According to ML-r2SCAN, a neutral O vacancy in SrPd3Ru4O12 [Im-3] (O-rich) has a formation energy of 3.6 eV.
At the ML-r2SCAN level, a neutral platinum-site vacancy (V$_{\mathrm{Pt}}$) in InPtRuSc [F-43m, No. 216] (Pt-rich limit) shows a formation energy of 2.0 eV.
According to ML-r2SCAN, a neutral Sc vacancy in La3Sc5SiO14 [P321] (Sc-rich) has a formation energy of 13.1 eV.
According to ML-r2SCAN, a neutral O vacancy in Zn2Ac2O5 [R3m] (O-rich) has a formation energy of 4.3 eV.
At the ML-PBEsol level, a neutral carbon-site vacancy (V$_{\mathrm{C}}$) in TiHf$_3$C$_4$ [Pm-3m, No. 221] (C-rich limit) shows a formation energy of 0.9 eV.
According to ML-r2SCAN, a neutral O vacancy in SrNi2(NbO4)2 [R-3] (O-rich) has a formation energy of 5.2 eV.
According to ML-r2SCAN, a neutral oxygen-site vacancy (V$_{\mathrm{O}}$) in Ir$_2$Cu$_3$Zn$_3$O$_{10}$ [P-6m2, No. 187] (O-rich limit) has a formation energy of 2.6 eV.
According to ML-r2SCAN, a neutral nitrogen-site vacancy (V$_{\mathrm{N}}$) in WMn$_5$N$_6$ [C2/m, No. 12] (N-rich limit) has a formation energy of 0.7 eV.